Estimated by a model fitted to DFT

| Compound | Case | Method | Migration barrier [eV] |
|---|---|---|---|
| indium phosphide (InP) | V_In-mediated Al_In diffusion, q = -3 | surrogate HSE06 | 2.25 |